Estimated by a model fitted to DFT

compound	space group	case	functional	result
α-alumina	R-3c	nitrogen interstitial adjacent to hafnium substituting for aluminum (N<sub>i</sub>–Hf<sub>Al</sub>)	surrogate DFT-HSE06	binding energy for neutral defects (positive means attraction) 4.59 eV
C	Fd-3m	Se on C's site next to interstitial F	ML-predicted DFT-HSE06	binding energy for (Se<sub>C</sub>–F<sub>i</sub>) (q = +1) from Se<sub>C</sub> (q = +2) + F<sub>i</sub> (q = -1) (positive means attraction) 2.52 eV